{"formula": "V2WO8", "sg": "Pmmn", "case": "(001) surface", "xc": "ML-r²SCAN+rVV10", "surface energy γ [J m⁻²]": 0.3}
{"formula": "glassy Si0.59B0.41O0.95N0.56", "xc": "ML-r²SCAN+rVV10", "remark": "a learned potential made the glass", "Young's modulus of elasticity [GPa]": 93}
{"formula": "B28H20CoN8O12", "sg": "C2", "xc": "ML-HSE", "estimated energy band gap [eV]": 3.7}
{"formula": "LaMg2Pt", "sg": "P4/mmm", "xc": "ML-r²SCAN", "elastic shear modulus [GPa]": 27}
{"formula": "Sb3P9PtSe2N20", "sg": "P-1", "case": "K on the Sb site (K_Sb)", "xc": "ML-r²SCAN with HSE06 band edges", "remark": "further charges may be stable", "(0/−) CTL above the VBM [eV]": 0.6}
{"formula": "Pr2MgNiO6", "sg": "R-3", "case": "Ta on the Ni site (Ta_Ni)", "xc": "an ML model of the study of a defect (r²SCAN, against HSE06's band edges)", "remark": "further charges may be stable", "E_f(defect) at E_F = (E_V + E_C)/2 for the most favorable chemical potentials [eV]": 0.3}
{"formula": "Ti3TaC4", "sg": "Cmmm", "xc": "ML-r²SCAN, quasi-harmonic to first order", "average linear CTE at room temperature (r2SCAN) [10⁻⁶/K]": 6}
{"formula": "amorphous Sb56Pb9Te35", "xc": "ML-r²SCAN+rVV10", "remark": "a learned potential made the glass", "E_form [eV/atom]": 0.0}